# Output of a DFT surrogate for known or invented materials (not calculations)

Task: estimate the ML-DFT-r2SCAN result for SrMg4ZrAlAg2 in Pmm2.
Answer: interband imaginary permittivity ε″ at 3 eV 10

Q: What does ML-r²SCAN+rVV10 give for LaBi2 in Cmmm?
A: The interband imaginary permittivity ε″ at 3 eV is 15.

Task: estimate the ML-r²SCAN+rVV10 result for ZrScFe₂Sb₅S in R3m.
Answer: interband imaginary permittivity ε″ at 3 eV 17

Q: What does ML-DFT-r2SCAN give for Ca₃YGa₄ in P4/mmm?
A: The interband imaginary permittivity ε″ at 3 eV is 9.

Q: What does ML-DFT-r2SCAN give for La₉CdCu₁₂Au₇ in C2/m?
A: The interband imaginary permittivity ε″ at 3 eV is 9.

Task: estimate the ML-DFT-r2SCAN result for SrNiMg₂Ge₄ in R3̄m.
Answer: interband imaginary permittivity ε″ at 3 eV 16

Q: What does ML-DFT-r2SCAN give for Mg3LaAl2 in Pmc21?
A: The interband imaginary permittivity ε″ at 3 eV is 11.

Task: estimate the ML-r²SCAN+rVV10 result for La₄Bi₂TeP in P2/m.
Answer: interband imaginary permittivity ε″ at 3 eV 11

Task: estimate the ML-DFT-r2SCAN result for U₂ZrFe₂Pd₂P₄ in Pm.
Answer: interband imaginary permittivity ε″ at 3 eV 14

Task: estimate the ML-DFT-r2SCAN result for Ca₆Zn₁₂Ga₁₅Fe₂Ir₃ in P4̄m2.
Answer: interband imaginary permittivity ε″ at 3 eV 13

Task: estimate the ML-DFT-r2SCAN result for Ag₅ZnIn₄ in C2/m.
Answer: interband imaginary permittivity ε″ at 3 eV 6.5

Q: What does ML-DFT-r2SCAN give for BaTi₂Ni₂ in I4/mmm?
A: The interband imaginary permittivity ε″ at 3 eV is 14.

Task: estimate the ML-DFT-r2SCAN result for Mg₂Ni₄GaGe in P4/mmm.
Answer: interband imaginary permittivity ε″ at 3 eV 9

Q: What does ML-DFT-r2SCAN give for Sc6AuSb2 in C2/m?
A: The interband imaginary permittivity ε″ at 3 eV is 11.

Task: estimate the ML-DFT-r2SCAN result for YNi₂GeSb in I4mm.
Answer: interband imaginary permittivity ε″ at 3 eV 11

Q: What does ML-DFT-r2SCAN give for Ba₄La₄MgCuRh₃ in I4/mmm?
A: The interband imaginary permittivity ε″ at 3 eV is 10.